ZnPt5Ti4 [P4/mmm, tetragonal] was studied in ML-r2SCAN, where its formation energy per atom equals -0.92 eV per atom.